A fitted model's guesses for real and hypothetical materials (not calculations).

tetragonal BaWO4(001)/rhombohedral InGaZnO4(11-20) junction
functional: ML-r2SCAN+rVV10 with HSE06 band edges
conduction band step from the substrate to the film: 2.02 eV

cubic SrS(100)/rock-salt LiF(100) junction
functional: ML-r2SCAN+rVV10 with HSE06 band edges
conduction band step from the substrate to the film: -3.70 eV

trigonal MgCl2(0001)/tetragonal Ga2AsP(001) [zincblende (100)] junction
functional: ML-r2SCAN+rVV10 with HSE06 band edges
conduction band step from the substrate to the film: 0.86 eV

cubic Si(111)/cubic Ho2O3(110) junction
functional: ML-r2SCAN+rVV10 with HSE06 band edges
remark: 4f levels left out
conduction band step from the substrate to the film: -0.93 eV

hexagonal ZnO(10-10)/TiO2(110) [P42/mnm] junction
functional: ML-r2SCAN+rVV10 with HSE06 band edges
conduction band step from the substrate to the film: -0.34 eV

orthorhombic Sc2Se3(001)/tetragonal SnO2(110) junction
functional: ML-r2SCAN+rVV10 with HSE06 band edges
conduction band step from the substrate to the film: 1.31 eV

orthorhombic KAs(001)/cubic Ag2O(110) junction
functional: ML-r2SCAN+rVV10 with HSE06 band edges
conduction band step from the substrate to the film: 1.05 eV

trigonal SrMg2Bi2(0001)/cubic BeSe(100) junction, fit 2
functional: ML-r2SCAN+rVV10 with HSE06 band edges
conduction band step from the substrate to the film: -1.01 eV

perovskite YScO3(100)/tetragonal MgF2(100) junction
functional: ML-r2SCAN+rVV10 with HSE06 band edges
conduction band step from the substrate to the film: 0.02 eV

P21/c La2SiO5(010) on Cm InGa3N4(010) [wurtzite (11-20)]
functional: ML-r2SCAN+rVV10 with HSE06 band edges
conduction band step from the substrate to the film: 2.38 eV

F-43m BeSe(111)A on R-3m Bi2Te2Se(0001), fit 2
functional: ML-r2SCAN+rVV10 with HSE06 band edges
conduction band step from the substrate to the film: 3.25 eV

I-42m Cu2CdGeSe4(001) on I4/mmm Ca4As2O(001)
functional: ML-r2SCAN+rVV10 with HSE06 band edges
conduction band step from the substrate to the film: -1.40 eV

palmierite-type Ba3V2O8(0001)/tetragonal LiOH(001) junction
functional: ML-r2SCAN+rVV10 with HSE06 band edges
conduction band step from the substrate to the film: -0.09 eV

monoclinic SrBi2O4(100)/anti-Ruddlesden-Popper Ca4P2O(001) junction
functional: ML-r2SCAN+rVV10 with HSE06 band edges
conduction band step from the substrate to the film: -0.62 eV

cubic InAs(111)A/monoclinic HfO2(111) junction, fit 2
functional: ML-r2SCAN+rVV10 with HSE06 band edges
conduction band step from the substrate to the film: -1.74 eV

orthorhombic KCuO2(010)/Ruddlesden-Popper Ba2ZrS4(001) junction, fit 2
functional: ML-r2SCAN+rVV10 with HSE06 band edges
conduction band step from the substrate to the film: 0.83 eV

cubic AgBr(110)/rhombohedral SmSI(0001) junction
functional: ML-r2SCAN+rVV10 with HSE06 band edges
remark: 4f levels left out
conduction band step from the substrate to the film: -0.54 eV

orthorhombic CaZrO3(001)/rhombohedral Ca2PI(10-11) junction
functional: ML-r2SCAN+rVV10 with HSE06 band edges
conduction band step from the substrate to the film: 0.50 eV

cubic CsF(100)/trigonal Te(10-10) junction
functional: ML-r2SCAN+rVV10 with HSE06 band edges
conduction band step from the substrate to the film: 4.17 eV

P2/c InNbO4(010) on Pm-3m KMgF3(100)
functional: ML-r2SCAN+rVV10 with HSE06 band edges
conduction band step from the substrate to the film: -2.91 eV

cubic RbCl(110)/tetragonal Ca4Sb2O(001) junction
functional: ML-r2SCAN+rVV10 with HSE06 band edges
conduction band step from the substrate to the film: 0.40 eV

chalcopyrite-type CuPN2(100)/α-Mg3Sb2(10-11) junction
functional: ML-r2SCAN+rVV10 with HSE06 band edges
conduction band step from the substrate to the film: 1.61 eV

anti-Ruddlesden-Popper Ca4P2O(001)/orthorhombic YF3(010) junction
functional: ML-r2SCAN+rVV10 with HSE06 band edges
conduction band step from the substrate to the film: -1.63 eV

cubic NaF(100)/monoclinic Ta2O5(100) junction
functional: ML-r2SCAN+rVV10 with HSE06 band edges
conduction band step from the substrate to the film: 2.50 eV

rhombohedral CuAlO2(01-12)/cubic InP(110) junction
functional: ML-r2SCAN+rVV10 with HSE06 band edges
conduction band step from the substrate to the film: 1.62 eV

cubic MgSe2(110)/cubic ZnSe(110) junction
functional: ML-r2SCAN+rVV10 with HSE06 band edges
conduction band step from the substrate to the film: 0.37 eV

I-42m Cu2ZnSiTe4(001) on P-1 Ca2V2O7(101)
functional: ML-r2SCAN+rVV10 with HSE06 band edges
conduction band step from the substrate to the film: -0.08 eV

β-Lu2Si2O7(010)/cubic NaCl(110) junction, fit 3
functional: ML-r2SCAN+rVV10 with HSE06 band edges
conduction band step from the substrate to the film: 0.41 eV

P-3m1 BaMg2P2(10-11) on Pnma Ca2Ge(011)
functional: ML-r2SCAN+rVV10 with HSE06 band edges
conduction band step from the substrate to the film: -0.40 eV

tetragonal ZnSnAs2(110)/trigonal Ag2BaS2(0001) junction
functional: ML-r2SCAN+rVV10 with HSE06 band edges
conduction band step from the substrate to the film: -0.57 eV

rhombohedral Sr3P2O8(01-15)/hexagonal LiO(11-20) junction
functional: ML-r2SCAN+rVV10 with HSE06 band edges
conduction band step from the substrate to the film: 2.02 eV

cubic SrSe(100)/rock-salt KH(100) junction
functional: ML-r2SCAN+rVV10 with HSE06 band edges
conduction band step from the substrate to the film: -0.65 eV